formula, symmetry, method, remark, result
CHfRuSc, P4mm, ML-r2SCAN, -, density 9.4 g/cm³
amorphous Co82La10In8 oxide, -, ML-r2SCAN+rVV10, a learned potential made the glass, mean bond length 2.102 Å